Machine-learning estimates, not calculations

[surrogate r²SCAN+rVV10] TmTl(100)/CsPbF3(100) stack (remark: this method failed a lab check: work of separation): work of interfacial separation = 2.2 J m⁻²